Properties predicted by machine learning for known or invented materials:

formula  space group  system  theory  remark  ionization potential [eV]
Sr4HfTa2O11  Pbcn  (110) surface, from the bulk band edges  ML-HSE  -  5.9
PbMo4O10(010) surface  #2  from the bulk band edges  ML-r2SCAN+U  -  5.4
Cs3HoS3  P213  (210) surface, from the bulk band edges  ML-r2SCAN+rVV10  4f levels left out  3.8
Am2MgGa4Sb4SeS4(001) surface  #111  from the bulk band edges  ML-r2SCAN+rVV10  -  5.0
BaY2S4  Pnma  (001) surface, from the bulk band edges  ML-HSE  -  6.2
C8H16CuN8Pt  P-1  (100) surface, from the bulk band edges  ML-HSE  -  6.5
AgSbS2(331) surface  #227  from the bulk band edges  ML-HSE  -  5.1
AgNpH2Cl8(010) surface  #2  from the bulk band edges  ML-HSE  -  7.8
Ca5Se4Te(105) surface  #71  from the bulk band edges  ML-HSE  -  4.9
MgZn3Te4(001) surface  #121  from the bulk band edges  ML-HSE  -  5.7
Mg3Zn2Si5O15  P21/c  (10-2) surface, from the bulk band edges  ML-r²SCAN  -  7.5
SrVN2  P2/c  (10-1) surface, from the bulk band edges  ML-HSE  -  3.0
Ag2Pb(MoO4)2(0001) surface  #166  from the bulk band edges  ML-HSE  -  6.6
Sr4In(TiN2)N3(010) surface  #14  from the bulk band edges  ML-HSE  -  2.8
CdGeS3(10-1) surface  #14  from the bulk band edges  ML-HSE  -  6.9
PdAs2O5(100) surface  #15  from the bulk band edges  ML-r2SCAN+rVV10  -  5.4
Cs2Au2Sn(101) surface  #43  from the bulk band edges  ML-HSE  -  2.6
NaS2  I-42d  (112) surface, from the bulk band edges  ML-r2SCAN+rVV10  -  5.0
Mg5Mn2O8(015) surface  #71  from the bulk band edges  ML-r2SCAN+U  -  4.3
Ba2Tl5P5(100) surface  #62  from the bulk band edges  ML-HSE  -  3.7
Sr12Mg7Zn6O25(001) surface  #35  from the bulk band edges  ML-HSE  -  5.1
As3N5(110) surface  #15  from the bulk band edges  ML-r²SCAN  -  5.8
C2H9N4O4P(11-1) surface  #9  from the bulk band edges  ML-HSE  -  7.5
K2Tl2SnO6(11-2) surface  #12  from the bulk band edges  ML-r²SCAN  -  5.6
Ca2TiSe4(100) surface  #62  from the bulk band edges  ML-HSE  -  6.6
Y2ScN3(01-14) surface  #164  from the bulk band edges  ML-r²SCAN  -  3.4
Ga2AlSb3(116) surface  #119  from the bulk band edges  ML-HSE  -  4.9
NiGeO3(2-1-12) surface  #162  from the bulk band edges  ML-r²SCAN  -  7.2
BaAg2O2(10-11) surface  #164  from the bulk band edges  ML-HSE  -  4.5
LaS2(101) surface  #62  from the bulk band edges  ML-r²SCAN  -  4.7
Mg2In2Se5(01-18) surface  #160  from the bulk band edges  ML-r2SCAN+rVV10  -  5.5
TeO2  P41212  (001) surface, from the bulk band edges  ML-r²SCAN  -  6.2